Formula, Symmetry, Case, Functional, Remark, Result
"fluorite-type PtIn2(110)/cubic Si(111), fit 2", -, -, ML-r²SCAN+rVV10, this method failed a lab check, separation work 2.30 J m⁻²
amorphous Pb20As28Sb23Te29, -, -, ML-r²SCAN+rVV10, a learned potential made the glass, Young's modulus (Y) 26.4 GPa
CuCrTiO4, P31m, -, ML-HSE, -, static k value 22.9
Fe5Ir2, #194, (21-30) slab, ML-r²SCAN, -, WF 4.39 eV
Ru7CuCr8Ti8Ta8, #99, -, ML-r²SCAN, -, bulk elastic modulus 204 GPa
MgZn3Se4, I-42m, (001) surface, ML-RPBE, -, DFT-RPBE adsorption energy E_ads of Cl 0.53 eV
glassy In0.55Si0.45OxNy (N/(N+O) = 0.52), -, -, ML-r²SCAN+rVV10, a learned potential made the glass, density 5.21 g cm⁻³
monolayer α-In2Se3 (octahedral In down) on Cd(10-10), -, -, ML-r²SCAN+rVV10 with HSE06 band edges, this method failed a lab check, n-type Schottky barrier height -0.53 eV
HgB4H8Cl2, #12, -, ML-r²SCAN+rVV10 and HSE06, -, static k value 5.06
EuAlSe3O9, #19, "(001) slab, from the bulk band edges", ML-HSE, -, valence band maximum below the vacuum level 8.17 eV
glassy As13In27Te60, -, -, ML-r²SCAN with HSE06's shift, a learned potential made the glass; this method failed a lab check, predicted Tauc bandgap E_g 0.84 eV
Ni(001) on K-ended KMgF3(001) (cubic perovskite structure), -, -, ML-r²SCAN+rVV10, this method failed a lab check, ideal work of separation (W_sep) 0.34 J m⁻²
single-layer ZrSe3 on an In(001) electrode, -, -, ML-r²SCAN+rVV10, -, W_ad (unrelaxed) 0.81 J m⁻²
FeAg2DyO4, #164, -, ML-r²SCAN+U, -, effective hole mass 2.77 mₑ
trigonal SrMg2Sb2(0001)/SiO2(110) [I-42d] junction, -, -, ML-r²SCAN+rVV10 with HSE06 band edges, -, valence band lineup (SrMg2Sb2 measured from SiO2) 4.94 eV
RuMnYO5, #55, -, ML-r²SCAN, -, predicted band gap 0.18 eV
KVS2O8, #148, T/K = 300, ML-r²SCAN+U, -, κ_L (isotopically pure) 2.01 W/(m K)
amorphous In59Hf28Sn13 oxide, -, -, ML-r²SCAN+rVV10, a learned potential made the glass, Young's modulus (Y) 119 GPa
Pd2CuO6, #136, -, ML-r²SCAN, -, bulk elastic modulus 206 GPa
AlMo2SbO9, C2/c, -, ML-r²SCAN, -, bulk elastic modulus 39.6 GPa
WCuFeVNb, #143, -, ML-r²SCAN, -, bulk elastic modulus 193 GPa
GaIrRh2, #225, (111) slab, ML-r²SCAN, -, surface energy per unit area 2.03 J m⁻²
Cs2In3GeCl7, P63/m, -, ML-r²SCAN+rVV10, -, predicted band gap 2.27 eV
GeF2, R-3m, (0001) surface, ML-r²SCAN+rVV10, -, valence band maximum below the vacuum level 6.88 eV
Ta2BSb, #194, -, "ML-r²SCAN, quasi-harmonic to first order", -, average linear CTE at 300 K (r2SCAN) 6.4 10⁻⁶/K
Ga4AlRhY2, #38, -, ML-r²SCAN, -, Drude plasma energy ħΩ_p 3.66 eV
AlAgSeO, #9, -, ML-r²SCAN+rVV10, -, "isotopically pure average lattice thermal conductivity at 300 K (r2SCAN, BTE) 0.98 W/(m K)"
NaKCo2Se4, I-4, -, ML-r²SCAN+rVV10, -, effective mass of electrons 1.89 mₑ
LiSrPuO5, C2/c, -, ML-HSE, without LO-TO splitting, top zone-centre optical mode 819 1/cm
potassium dimolybdate, #2, "nitrogen substituting for oxygen (N_O), under the most favorable growth conditions for the defect", ML-r²SCAN with HSE06 band edges, further charges may be stable, defect formation energy at mid-gap 3.08 eV
Au4IrRh3La8, #166, (01-12) slab, ML-r²SCAN, -, surface energy per unit area 0.78 J m⁻²
Ca3Fr4I10, #139, (001) slab, ML-r²SCAN+rVV10, -, valence band maximum below the vacuum level 5.84 eV